Estimates for ideal, clean interfaces

estimated r²SCAN+rVV10 run on Cu (100) [Fm-3m] grown on LaMg (100) [Pm-3m] finished: work of separation = 2.3 J/m^2
estimated r²SCAN+rVV10 run on Ti2AlC (0001) [P63/mmc] grown on VRh3 (111) [Pm-3m] finished: work of separation = 5.34 J/m^2